Estimated by a model fitted to DFT

At the ML-predicted r²SCAN+rVV10 level, K2Se(110) with a TmTl(110) overlayer (remark: this method failed a lab check: work of separation) shows a work of separation of 0.9 J/m².
At the ML-predicted r²SCAN+rVV10 level, Ag2SiO3(011) with an InGaSb2(100) [zincblende (110)] overlayer shows a work of separation of 1.6 J/m².
At the ML-predicted r²SCAN+rVV10 level, InSb(110) with a β-MoTe2(001) overlayer (remark: this method failed a lab check: work of separation) shows a work of separation of 0.3 J/m².
According to ML-predicted r²SCAN+rVV10, Cu2SiSe3(010) with an YPt2(110) overlayer (remark: this method failed a lab check: work of separation) has a work of separation of 2 J/m².
According to ML-predicted r²SCAN+rVV10, KCl(100) with a TlCl(100) overlayer has a work of separation of 0.2 J/m².
According to ML-predicted r²SCAN+rVV10, the TiN(001)/NbN(001) (rock salt structure) interface (remark: this method has passed no lab check, and failed one on pairs that react) has a work of separation of 1.2 J/m².
At the ML-predicted r²SCAN+rVV10 level, the Cd(0001)/Sr-terminated SrSnO3(010) (orthorhombic perovskite structure) interface (remark: this method failed a lab check: a work of adhesion's change between two substrates) shows a work of separation of 0.7 J/m².
At the ML-predicted r²SCAN+rVV10 level, Pt(111) with a LaCu2(0001) overlayer shows a work of separation of 4 J/m².
At the ML-predicted r²SCAN+rVV10 level, P4/mmm PdHg(101) on F-43m TiPtGe(100) (remark: this method failed a lab check: work of separation) shows a work of separation of 2.4 J/m².
According to ML-predicted r²SCAN+rVV10, AlPO4(0001) with a Hf2S(0001) overlayer (remark: this method failed a lab check: work of separation) has a work of separation of 2.2 J/m².
At the ML-predicted r²SCAN+rVV10 level, V3B4(112) with a TiAl(110) overlayer shows a work of separation of 3.8 J/m².
According to ML-predicted r²SCAN+rVV10, Mo3Te4(01-12) with a LaNi2(110) overlayer has a work of separation of 1.8 J/m².
At the ML-predicted r²SCAN+rVV10 level, Im-3m K(110) on R-3m Bi(01-12) shows a work of separation of 0.8 J/m².
At the ML-predicted r²SCAN+rVV10 level, Na2PtO2(001) with a TaSi2(10-10) overlayer (remark: this method failed a lab check: work of separation) shows a work of separation of 1.7 J/m².
At the ML-predicted r²SCAN+rVV10 level, Fm-3m Pb(110) on Fddd InOF(101) (remark: this method failed a lab check: work of separation) shows a work of separation of 0.7 J/m².
At the ML-predicted r²SCAN+rVV10 level, the Rh(001)/TaSi2(0001) (C40 structure) interface (remark: this method has passed no lab check, and failed one on pairs that react) shows a work of separation of 5.5 J/m².
According to ML-predicted r²SCAN+rVV10, Fm-3m Au(110) on I41/a ZrGeO4(001) (remark: this method failed a lab check: work of separation) has a work of separation of 0.8 J/m².
According to ML-predicted r²SCAN+rVV10, Mg3P2(110) with a LiPb(01-12) overlayer (remark: this method failed a lab check: work of separation) has a work of separation of 0.8 J/m².
At the ML-predicted r²SCAN+rVV10 level, CaS(100) with a Na2PtO2(010) overlayer shows a work of separation of 0.7 J/m².
According to ML-predicted r²SCAN+rVV10, P-3m1 SrMg2Bi2(0001) on I4/mmm Ba2ZrO4(001) has a work of separation of 1.1 J/m².
At the ML-predicted r²SCAN+rVV10 level, AgGaS2(101) with a Pd4Se(001) overlayer (remark: this method failed a lab check: work of separation) shows a work of separation of 1.8 J/m².
According to ML-predicted r²SCAN+rVV10, TiB(001) with a TiN(100) overlayer has a work of separation of 4.2 J/m².
At the ML-predicted r²SCAN+rVV10 level, C2/m Pt3Si(10-1) on Pa-3 CuS2(100) shows a work of separation of 1.2 J/m².
At the ML-predicted r²SCAN+rVV10 level, Fm-3m La(111) on I4/mcm RbN3(100) (remark: this method failed a lab check: work of separation) shows a work of separation of 0.8 J/m².
At the ML-predicted r²SCAN+rVV10 level, P4/mcc TaTe4(100) on Cc Cu2GeSe3(010) (remark: this method failed a lab check: work of separation) shows a work of separation of 0.3 J/m².
According to ML-predicted r²SCAN+rVV10, Cmcm ScSi(010) on Pm-3m LaZn(100) has a work of separation of 2.1 J/m².
According to ML-predicted r²SCAN+rVV10, CuAu(101) on Si3N4(0001) (α-silicon nitride structure) (remark: this method failed its lab check) has a work of separation of 1.2 J/m².
According to ML-predicted r²SCAN+rVV10, the Li(110)/RuSi(110) (caesium chloride structure) interface (remark: this method has passed no lab check, and failed one on pairs that react) has a work of separation of 2.1 J/m².
According to ML-predicted r²SCAN+rVV10, P63/mmc LaSeF(0001) on Immm Rb2PtS2(011) has a work of separation of 0.6 J/m².
At the ML-predicted r²SCAN+rVV10 level, LaPb3(100) with a Mo3Ga(100) overlayer shows a work of separation of 2.8 J/m².
At the ML-predicted r²SCAN+rVV10 level, Fddd TiSi2(001) on I4/mmm Na2HgO2(110) (remark: this method failed a lab check: work of separation) shows a work of separation of 1.9 J/m².
According to ML-predicted r²SCAN+rVV10, PbF2(111) with a wurtzite CuI(10-10) overlayer has a work of separation of 0.4 J/m².